| formula | symmetry | system | theory | remark | result |
|---|---|---|---|---|---|
| YB6(110) on an YSF(10-10) substrate | - | - | ML-r²SCAN+rVV10 with HSE06 band edges | this method failed a lab check | Schottky barrier Φn 0.52 eV |
| Br1 Cl5 K2 Mg2 | P4/mmm | - | ML-HSE06 | - | predicted bandgap 5.41 eV |
| Ni3Pt3Ge4 | Im-3m | (321) surface | ML-r²SCAN | - | electron work function 4.81 eV |
| amorphous Hf80Al15La5 oxide | - | - | ML-r²SCAN | a learned potential made the glass | dielectric constant κ (static) 18.1 |